Estimated by a model fitted to DFT

## Co<sub>2</sub>Si(100) [Pnma]/RbDyO<sub>2</sub>(10-14) [R-3m] junction
estimated r2SCAN+rVV10 results
remark: this method failed a lab check: work of separation
work of separation: 1.83 J/m²

## Pb(111) [Fm-3m]/V<sub>3</sub>B<sub>2</sub>(100) [P4/mbm] junction
estimated r2SCAN+rVV10 results
work of separation: 2.48 J/m²

## LaGa<sub>2</sub>(10-11) [P6/mmm]/ZrPtGe(100) [Pnma] junction
estimated r2SCAN+rVV10 results
work of separation: 2.4 J/m²

## Ir(100) [Fm-3m]/TbMg(110) [Pm-3m] junction
estimated r2SCAN+rVV10 results
work of separation: 4.58 J/m²

## Al(001) on C-ended Ti3AlC(111) (antiperovskite structure)
estimated r2SCAN+rVV10 results
remark: this method has passed no lab check, and failed one on pairs that react
work of separation: 3.31 J/m²

## BaI<sub>2</sub>(001) [Pnma]/LiO(0001) [P6<sub>3</sub>/mmc] junction
estimated r2SCAN+rVV10 results
work of separation: 0.54 J/m²

## Rh(001)–TiO<sub>2</sub>(101) (rutile structure) interface
estimated r2SCAN+rVV10 results
remark: this method failed a lab check: a work of adhesion's change between two substrates
work of separation: 1.85 J/m²

## Mg<sub>3</sub>NF<sub>3</sub>(100) [Pm-3m]/Ge(111) [Fd-3m] junction
estimated r2SCAN+rVV10 results
work of separation: 0.79 J/m²